* orthorhombic P(010) on top of orthorhombic Zn2SnO4(001) [spinel (100)]: ML-r2SCAN+rVV10 with HSE06 band edges conduction band offset of P with respect to Zn2SnO4 -0.23 eV
* ordered RhGa0.2In0.8 in P4/mmm, No. 123: ML-r2SCAN (remark: probably metallic, and in good metals electrons carry most of the heat) minimum lattice thermal conductivity 0.88 W/m-K
* MgCd2Se3 in Imm2: ML-r2SCAN maximum ω_LO(Γ) 308 1/cm
* Ir(001)–MoO2(100) interface: ML-r2SCAN+rVV10 (remark: this method failed a lab check) min(W_sep, 2γ_metal) 2.43 J m⁻²
* NbCaO4 in I41md, No. 109: ML-HSE06 linear birefringence 0.188
* BaZrBi2 in R-3m: ML-r2SCAN+rVV10 highest plasma frequency ω_p in any direction 2.34 eV
* Cu2GePb2O8 in I-42m, No. 121: ML-r2SCAN+U specific heat at constant volume at 298 K 0.342 kJ/(kg K)
* Ga2Zn2MnP4 in I-42m, No. 121: ML-r2SCAN+rVV10 ΔE to next CB 0.12 eV
* V2Mn2Li2Si2O11 in Pnma, No. 62: ML-r2SCAN+U shifted to the HSE06 gap optical absorption coefficient for vertical transitions at a wavelength of 589 nm 0.0 per μm
* Y2Se3 in P-1, No. 2, point defect Ni(Y), in the growth limit that most favours this defect: ML-r2SCAN with HSE06 band edges (remark: further charges may be stable) charge-state +1 formation energy (E_F at the VB maximum) 1.73 eV
* LaCo2In in Pmma: ML-r2SCAN R at λ = 450 nm 52.4 %
* TaAgTl2S4 in P21/c, No. 14: ML-r2SCAN+rVV10 shifted to the HSE06 gap refractive index in the long-wavelength limit 2.58